# Machine-learning estimates for materials that may not exist

ML-r2SCAN, against HSE06's band edges predicts that the K interstitial (K_i) in ordered AlAs0.5P0.5 in P-4m2, No. 115 has a deepest defect level measured from the nearest band edge of 0.24 eV.
ML-r2SCAN meta-GGA predicts that Sr4In3GaPd3Ru in P4/mmm, No. 123 has a C_abs/V of a small sphere in water (400–700 nm) of 28 μm²/μm³.
ML-r2SCAN meta-GGA gives KMo6C8 in R-3, No. 148 an ωp,max of 2.8 eV.
ML-r2SCAN meta-GGA gives Dy3UCr3O12 in Pnma, No. 62 (at 300 K) a κ-weighted median phonon speed of 3.1 km s⁻¹.
ML-r2SCAN+rVV10 gives Y4GeBiSe2 in P2/m a C_abs/V of a small sphere in water (700–1350 nm) of 6.7 μm²/μm³.
ML-r2SCAN + spin-orbit coupling gives Ba2SnF8 in C2/m, No. 12 a SOC-induced valence-band spin splitting of 0.0 meV.
ML-r2SCAN meta-GGA predicts that Hf4ZrNpS2 in Pm-3, No. 200 has a reflectance (λ = 550 nm) of 54 %.
ML-r2SCAN+rVV10 with HSE06 band edges predicts that Li on Mg's site in MgCdS2 in P3m1 (in the growth that favours it most) (remark: further charges may be stable) has a formation energy at the VBM for charge state 0 of 1.2 eV.
ML-r2SCAN meta-GGA gives MgScRhO4 in Imma, No. 74 (at 300 K) a heat-capacity-weighted relative anharmonic linewidth (% of phonon frequency) of 0.7.
ML-r2SCAN meta-GGA gives VMn11Ga2Al2 in R-3m, No. 166 an electronic DOS at the Fermi energy of 0.61 per eV per atom.
ML-r2SCAN+rVV10 gives Ag3NbS2Se2 in Cmm2, No. 35 a vibrational free energy at 200 K of -1 meV per atom.
ML-r2SCAN meta-GGA predicts that Sr4RhAg2 in C2/m, No. 12 has a visible transmittance T_vis at a film thickness of 10 nm of 39 %.